Rough figures, taken from calculations and perturbed at random

crystal & space group & system & theory & remark & association energy for F_O^• + N_O^•• -> (F_O-N_O)^••• (> 0 is attractive) [eV] \\
\hline
InGaZnO4 & P2/m & N_O-F_O, an ordered alloy & approximate hybrid DFT (HSE06) & the host may rearrange around N_O(+2) & -0.75 \\